ML-G0W0 with spin-orbit coupling gives Sr2(SeO4)2·H2O in P3121 an estimated energy band gap of 7.37 eV.
ML-DFT-r2SCAN gives Zn5Mn3 in P4/mmm a shear modulus μ of 42.3 GPa.